{"formula": "La2Mg11Ga8Cu2", "sg": "P1", "xc": "ML-DFT (r2SCAN)", "plasma frequency ωp [eV]": 3.11}
{"formula": "YCdIn", "sg": "C2/m", "xc": "ML-DFT (r2SCAN)", "unscreened plasma frequency ωp from the r²SCAN functional [eV]": 3.66}
{"formula": "BaMg2CoNi5Pb2", "sg": "P-42m", "xc": "ML-DFT (r2SCAN)", "plasma frequency ωp [eV]": 3.15}
{"formula": "Ni2In2Ga", "sg": "P-3m1", "xc": "ML-DFT (r2SCAN)", "plasma frequency ωp [eV]": 5.43}
{"formula": "Y3Be3Si7Ni2Sn3", "sg": "Cm", "xc": "ML-DFT (r2SCAN)", "plasma frequency ωp [eV]": 3.78}
{"formula": "SrCa4La3Zn3CuSi12", "sg": "R3", "xc": "ML-DFT (r2SCAN)", "plasma frequency ωp [eV]": 1.93}
{"formula": "Ta4Nb3Co6MoW2", "sg": "P4mm", "xc": "ML-DFT (r2SCAN)", "plasma frequency ωp [eV]": 3.43}
{"formula": "La4Y6Mg15Al5", "sg": "R3m", "xc": "ML-DFT (r2SCAN)", "plasma frequency ωp [eV]": 1.95}